Estimates, from a fitted model

# ML-estimated bandgap [eV]
SrCsN is 1.11
HgC6Cl8 is 3.58
Ca2SiS4 (Pnma) is 3.73
LiCuSe is 1.84
Pr2BaSe4 is 2.13
BaNaBS3 is 3.49
Zn0.7Cu0.3P0.08O is 2.56
BeHg3(SeCl2)2 is 2.65
BaRbF3 is 9.91
Sb2ZnWO7 is 3.28
Ti0.97Sb0.03O2 is 3.22
CuSb6S8Cl4 is 1.48
KBrO2 is 2.99
ZnTe0.75Se0.25 (F-43m) is 2.17
AgTl3Ta2Se12 is 1.06
Rb2PtCl4I2 is 1.74